Estimates, from a fitted model

# ML-estimated longitudinal speed of sound [mm/μs]; ML-estimated bulk modulus [gigapascals]
Li2BiI5: 2.25 15
Zr0.336Ti0.784Ir0.98Sb0.9: 4.79 150
BFe2Pt: 5.1 220
Sn0.73Ti0.27O2: 7.4 200
Ba0.92Ni4Sb5.49Sn6.51: 4.27 80
Ba0.92Ni4Sb8.01Sn3.99 [Im-3]: 4.23 80
HfAl2.11Zn0.89: 5.4 110
CoS0.0354Te1.7346 [P-3m1]: 3.56 59
Li2MoO3 [C2/c]: 6.9 110
ScClO: 5.3 43
Ag0.9Sb0.1Pd: 4.13 140
Ti2YC: 6.3 100
Cl4Pd: 2.84 16
Sr9BeSn3O4: 4.59 55
YSnPt: 4.30 120
SrCuGe [P63/mmc]: 4.28 57
Zn2.99Y0.01Sb1.5Bi0.5: 3.38 53
La2Cd3Cu9P7: 4.79 90
GeCl2: 3.04 19
La3Bi2Pd5: 3.45 80
Ba0.9Ca0.1W3O10: 4.25 79
Mo4Mn2N: 6.2 240
C2O: 4.30 13
Fe3Ge2S7: 4.98 59